Estimates, from a fitted model

Columns: ML-estimated high-frequency dielectric constant; ML-estimated volume per atom [Å³]
FeN1.19Ir0.01 is 14.3 9.74
Bi1.59In0.41Se3 is 17.6 27.8
MgGeP2 is 8.2 21.9
Mn4MgTe5 is 7.9 27.8
CuI2 is 6.9 32.1
SbS2BiO is 13.8 21.4
Ga0.85In0.15N [P63mc] is 5.2 12.00
SnAg2CaS4 is 6.1 23.1